Calculated results with some random noise added

approximate HSE06 gives Fe on Ga's site next to interstitial H in β-Ga2O3 a binding energy (positive if they attract) (between neutral defects) of 1.25 eV.